* GdCe₂W₂ [I4/mmm]: ML-r2SCAN elastic constant (C33) 104 GPa